Predictions of a model fitted to DFT

At the ML-DFT-r2SCAN level, cesium hexafluorostannate(IV) (space group P-31m, #162) shows an estimated band gap of 6.6 eV.
At the ML-DFT (LDA) level, ReGe$_{2}$ (space group P4/m, #83) shows an estimated band gap of 0.0 eV.
At the ML-r2SCAN+U+rVV10 level, magnesium metasilicate (space group Pm, #6) shows an estimated band gap of 4.8 eV.
According to ML-DFT-r2SCAN, SrPdNpS$_{3}$ (space group Pmm2, #25) has an estimated band gap of 0.0 eV.
At the ML-r2SCAN+U+rVV10 level, TlMnGeBr$_{6}$ (space group P312, #149) shows an estimated band gap of 0.4 eV.
According to ML-r2SCAN+rVV10, CsEr3Se5 (space group Pnma) (remark: 4f levels left out) has an estimated band gap of 1.9 eV.
According to ML-r2SCAN+rVV10, Cu$_{2}$NiN$_{2}$F$_{4}$ (space group P2$_{1}$2$_{1}$2$_{1}$, #19) has an estimated band gap of 0.8 eV.
According to ML-DFT-r2SCAN, LaAu$_{3}$Ag$_{5}$ (space group P6$_{3}$/mmc, #194) has an estimated band gap of 0.0 eV.
At the ML-TASK level, Hf$_{8}$Al$_{7}$I$_{4}$Br (space group P6$_{3}$/mmc, #194) shows an estimated band gap of 0.0 eV.
According to ML-DFT-r2SCAN, Y$_{10}$Fe$_{6}$Cu$_{2}$Ni$_{22}$Au$_{3}$ (space group Pmmm, #47) has an estimated band gap of 0.0 eV.
According to ML-optB86b-vdW, BaPb2 (space group P-3m1) has an estimated band gap of 0.0 eV.
According to ML-DFT-r2SCAN, Ba$_{2}$Sr$_{2}$Ag$_{2}$BiC$_{6}$F$_{13}$ (space group P3m1, #156) has an estimated band gap of 0.5 eV.